LuLaO3 [C2/m] was studied in ML-r2SCAN, where its effective mass (holes) equals 2.8 m_e.